Rough figures, taken from calculations and perturbed at random

{"formula": "monoclinic ZrO2", "sg": "P21/c", "case": "Hf on Zr's site next to Y on Zr's site", "xc": "approximate HSE06", "ε(+1/0) measured down from the conduction band edge [eV]": 5.29}
{"formula": "silicon", "case": "complex of a C_Si substitution and a fluorine interstitial", "xc": "approximate HSE06", "+1/-1 transition level relative to the CBM (downward) [eV]": 0.44}
{"formula": "θ-Al2O3", "case": "nearest-neighbour configuration of the H_i defect and Si on the Al sublattice", "xc": "approximate HSE06", "depth of the +2/0 level below the CBM [eV]": 2.93}
{"formula": "4H-SiC", "case": "complex of a F atom occupying a C site and Si in place of one C atom", "xc": "approximate HSE06", "charge transition level (+3/+1) below the conduction band minimum [eV]": 2.76}
{"formula": "Si2N2O", "sg": "Cmc21", "case": "F atom occupying an O site next to O at a N site", "xc": "approximate HSE06", "charge transition level (0/-2) below the conduction band minimum [eV]": 1.71}
{"formula": "HfZrO4", "sg": "Pc", "case": "La_Zr substitution beside a C atom occupying an O site, an ordered alloy", "xc": "approximate HSE06", "0/-1 transition level relative to the CBM (downward) [eV]": 2.21}
{"formula": "C-type Y2O3", "case": "substitutional nitrogen on the oxygen sublattice next to an yttrium vacancy", "xc": "approximate HSE06", "transition level below conduction band (+4/+2) [eV]": 4.49}
{"formula": "anatase TiO2", "case": "substitutional N on the O sublattice", "xc": "approximate HSE06", "charge transition level (+5/-1) below the conduction band minimum [eV]": 2}
{"formula": "β-Ga2O3", "sg": "C2/m", "case": "single C atom replacing O with the C_O substitutional defect as its nearest neighbour", "xc": "approximate HSE06", "remark": "C_O–C_O(+6) may not be converged; C_O–C_O(+4) may not be converged; the host may rearrange around C_O–C_O(+4); the host may rearrange around C_O–C_O(+6)", "depth of the +6/+4 level below the CBM [eV]": 3.75}
{"formula": "2H-WSe2", "case": "vacant Se site", "xc": "approximate HSE06", "0/-1 transition level relative to the CBM (downward) [eV]": 0.35}